- monoclinic GdFeO3 [C2/c]: ML-r2SCAN+U Debye temperature of the mean phonon frequency 613 K